Surrogate-model predictions

Compound  Method  Remark  Result
Zr-terminated calcium zirconate (010) with a calcium (001) overlayer  ML-r2SCAN+rVV10  this method failed a lab check: a work of adhesion's change between two substrates  work of interfacial separation per unit area 1.22 J m⁻²
P63/mmc Ti3Al(10-10) on I41/amd Sn(100)  ML-r2SCAN+rVV10  -  interface separation energy 2.92 J m⁻²
magnesium oxide (100)/lithium nitride (10-10)  ML-r2SCAN+rVV10  -  interface separation energy 0.54 J m⁻²
magnesium (0001)/NbIr3 (110)  ML-r2SCAN+rVV10  -  interface separation energy 3.99 J m⁻²
discandium carbide (01-11)/SrAs (10-10)  ML-r2SCAN+rVV10  this method failed a lab check: work of separation  interface separation energy 1.53 J m⁻²
Pmc21 AlInN2(010) [wurtzite (10-10)] on P-3m1 ZrS2(0001)  ML-r2SCAN+rVV10  -  interface separation energy 0.58 J m⁻²
ruthenium dioxide (110)/tungsten monoboride (001)  ML-r2SCAN+rVV10  -  interface separation energy 2.25 J m⁻²
LaRh (111)/lanthanum monosulfide (100)  ML-r2SCAN+rVV10  -  interface separation energy 1.26 J m⁻²
tantalum disulfide (0001)/zirconium monotelluride (10-10)  ML-r2SCAN+rVV10  -  interface separation energy 0.36 J m⁻²
Fe(110) on BaSO4(100) (baryte structure)  ML-r2SCAN+rVV10  this method failed a lab check: a work of adhesion's change between two substrates  work of interfacial separation per unit area 0.71 J m⁻²
molybdenum phosphide (10-10)/Co2MnSn (100)  ML-r2SCAN+rVV10  -  interface separation energy 3.98 J m⁻²
P-1 Nb2Se9(001) on Fm-3m CrN(100)  ML-r2SCAN+rVV10  -  interface separation energy 0.71 J m⁻²
P42/mnm V8N(100) on P6/mmm TaB2(10-12)  ML-r2SCAN+rVV10  -  interface separation energy 5.12 J m⁻²
P-3m1 Ag2F(10-10) on Fm-3m NiSi2(110)  ML-r2SCAN+rVV10  -  interface separation energy 1.51 J m⁻²
copper niobium sulfide (110)/sodium iodide (110)  ML-r2SCAN+rVV10  -  interface separation energy 0.51 J m⁻²
hexagonal boron nitride (0001)/iron monosilicide (110)  ML-r2SCAN+rVV10  -  interface separation energy 0.37 J m⁻²
ScNi2 (111)/PrMg (111)  ML-r2SCAN+rVV10  -  interface separation energy 2.79 J m⁻²
TiAl-terminated Ti3AlC (001) with a platinum (111) overlayer  ML-r2SCAN+rVV10  this method has passed no lab check, and failed one on pairs that react  work of interfacial separation per unit area 5.14 J m⁻²
I4/mcm CoSn2(110) on Fm-3m Ag(110)  ML-r2SCAN+rVV10  -  interface separation energy 1.83 J m⁻²
iridium oxide (110)/FeAl3Si2 (001)  ML-r2SCAN+rVV10  -  interface separation energy 4.09 J m⁻²
rubidium tetrafluoroaluminate (001)/barium peroxide (001)  ML-r2SCAN+rVV10  -  interface separation energy 0.15 J m⁻²
iron carbide (110)/sodium antimonide (0001)  ML-r2SCAN+rVV10  this method failed a lab check: work of separation  interface separation energy 0.97 J m⁻²
tungsten carbide (11-20)/SrZrN2 (10-14)  ML-r2SCAN+rVV10  this method failed a lab check: work of separation  interface separation energy 1.77 J m⁻²
Pmna PdP2O6(010) on P4/nmm SrHCl(001)  ML-r2SCAN+rVV10  -  interface separation energy 0.46 J m⁻²
C2/m As2Te3(001) on P-3m1 PtS2(0001)  ML-r2SCAN+rVV10  -  interface separation energy 0.28 J m⁻²
hafnium (10-11)/iron platinum (100)  ML-r2SCAN+rVV10  -  interface separation energy 5.05 J m⁻²
palladium (100)/dititanium oxide (10-10)  ML-r2SCAN+rVV10  -  interface separation energy 5.46 J m⁻²
I4/m Zr5Te4(110) on Fm-3m InTe(111)  ML-r2SCAN+rVV10  -  interface separation energy 0.72 J m⁻²
Im-3m Fe(110) on P6322 Ni3N(0001)  ML-r2SCAN+rVV10  -  interface separation energy 4.93 J m⁻²
P-3m1 PtSe2(0001) on Pm-3m RuAl(110)  ML-r2SCAN+rVV10  -  interface separation energy 1.61 J m⁻²
titanium nickel tin (110)/bismuth oxytelluride (103)  ML-r2SCAN+rVV10  -  interface separation energy 1.86 J m⁻²
TiO2-terminated barium titanate (001) with a platinum (001) overlayer  ML-r2SCAN+rVV10  this method failed a lab check: a work of adhesion's change between two substrates  work of interfacial separation per unit area 1.49 J m⁻²